ML estimates for materials that may not exist (not simulated directly)

Calculations on orthorhombic TiGe₂(111) on cubic PbSe(110) with ML-r2SCAN+rVV10 (remark: this method failed a lab check) yield a work of separation W_sep of 0.7 J m⁻².
Calculations on orthorhombic Co₂Si(001) on cubic La(100) with ML-r2SCAN+rVV10 (remark: this method failed a lab check) yield a work of separation W_sep of 3.2 J m⁻².
Calculations on fcc Pd(111) on cubic YSb(100), fit 2 with ML-r2SCAN+rVV10 (remark: this method failed a lab check) yield a work of separation W_sep of 2.7 J m⁻².
With ML-r2SCAN+rVV10, we obtain for orthorhombic PbCl₂(100) on rhombohedral CdCN₂(112̄0) (remark: this method failed a lab check) a work of separation W_sep of 0.5 J m⁻².
Calculations on I41/amd Sn(110) on Pm-3m NiAl(110), fit 2 with ML-r2SCAN+rVV10 (remark: this method failed a lab check) yield a work of separation W_sep of 1.9 J m⁻².
With ML-r2SCAN+rVV10, we obtain for cubic SrTiO₃(100) on orthorhombic LaInO₃(100) (remark: this method failed a lab check) a work of separation W_sep of 2.1 J m⁻².
Calculations on fcc Cu(111) on hexagonal LaBr₃(112̄0) with ML-r2SCAN+rVV10 (remark: this method failed a lab check) yield a work of separation W_sep of 0.3 J m⁻².
With ML-r2SCAN+rVV10, we obtain for Fm-3m K2SnCl6(100) on Pm-3m BaSnO3(100) (remark: this method failed a lab check) a work of separation W_sep of 0.5 J m⁻².